Surrogate-model predictions

Within estimated r2SCAN+rVV10, Ni2In3(10-10) [P-3m1] deposited on Cr2AlC(0001) [P63/mmc] is found to have a work of separation of 3.5 J m⁻².
Within estimated r2SCAN+rVV10, NiB(111) [Cmcm] deposited on Bi2O2Te(101) [I4/mmm] (remark: this method failed a lab check: work of separation) is found to have a work of separation of 1 J m⁻².
GaSe(0001) [P-6m2] deposited on AgGaS2(110) [I-42d] was studied in estimated r2SCAN+rVV10, where its work of separation equals 0.2 J m⁻².
Within estimated r2SCAN+rVV10, Bi2O2Se(103) [I4/mmm] deposited on BaPbO3(001) [Imma] is found to have a work of separation of 1.1 J m⁻².
Within estimated r2SCAN+rVV10, AlInP2(112) [P-4m2] [zincblende (110)] deposited on Ga2Se3(010) [Cc] is found to have a work of separation of 1.4 J m⁻².
Within estimated r2SCAN+rVV10, I41md NbAs(103) on I41/a SrWO4(112) (remark: this method failed a lab check: work of separation) is found to have a work of separation of 1 J m⁻².
Within estimated r2SCAN+rVV10, WC(10-11) [P-6m2] deposited on Pt2Si3(10-10) [P63/mmc] is found to have a work of separation of 3.3 J m⁻².
Within estimated r2SCAN+rVV10, BeO(11-20) [P63mc] deposited on Mg2Si(110) [Fm-3m] is found to have a work of separation of 0.4 J m⁻².
I-4 Cu2ZnSnSe4(100) on Fd-3m MgAl2O4(100) was studied in estimated r2SCAN+rVV10, where its work of separation equals 1.3 J m⁻².
ZrPtGe(100) [Pnma] deposited on CuSbS2(001) [Pnma] was studied in estimated r2SCAN+rVV10 (remark: this method failed a lab check: work of separation), where its work of separation equals 3.2 J m⁻².
Within estimated r2SCAN+rVV10, AuI(001) [P42/ncm] deposited on MnPS3(001) [C2/m] is found to have a work of separation of 0.2 J m⁻².
MgAl2Se4(0001) [R-3m] deposited on LaNbO4(22-1) [C2/c] was studied in estimated r2SCAN+rVV10, where its work of separation equals 0.6 J m⁻².
K(111) [Im-3m] deposited on ThNi2(10-10) [P6/mmm] was studied in estimated r2SCAN+rVV10, where its work of separation equals 1.3 J m⁻².
Within estimated r2SCAN+rVV10, ScB12(111) [Fm-3m] deposited on Ti2AlC(0001) [P63/mmc] is found to have a work of separation of 8.4 J m⁻².
Within estimated r2SCAN+rVV10, Pm-3m KTaO3(110) on Pnma Sb2S3(100) is found to have a work of separation of 0.6 J m⁻².
Within estimated r2SCAN+rVV10, Sr(0001) [P63/mmc] deposited on CoGa(110) [Pm-3m] is found to have a work of separation of 2 J m⁻².